# Neural-network predictions for known or invented materials (not simulated directly)

We ran ML-r²SCAN on Ba2AcCu2VO8 (P4/mmm) and found that its modulus of hydrostatic compression is 128 GPa.

We ran ML-r²SCAN on GaV6 (I4/mmm, #139) and found that its modulus of hydrostatic compression is 141 GPa.